Machine-learning estimates, not calculations

We ran ML-estimated r²SCAN+rVV10 on the Ga(010)/SnO2(101) interface (remark: this method failed a lab check: a work of adhesion's change between two substrates) and found that its interface separation energy is 2.03 J m⁻².
We ran ML-estimated r²SCAN+rVV10 on Nb5Si3(110) on a BaTe2(112) substrate (remark: this method failed a lab check: work of separation) and found that its work of separation per unit area is 2.36 J m⁻².